ML estimates (not first-principles results):

Calculations on Mn1 Se3 Sn2 (space group #26) with ML-r2SCAN+rVV10 yield a mh* (DOS) of 0.96 m₀.
With ML-r2SCAN, we obtain for Co3 Nb1 (space group #194) an imaginary part of the interband dielectric function at 3 eV of 28.7.
Calculations on Na4Co(P2O7)F2 (space group Imma) with ML-r2SCAN+U yield a Pugh's ratio B/G of 1.99.
With ML-r2SCAN, we obtain for Mg4 Y1 Zr1 (space group #216) an imaginary part of the interband dielectric function at 0.75 eV of 61.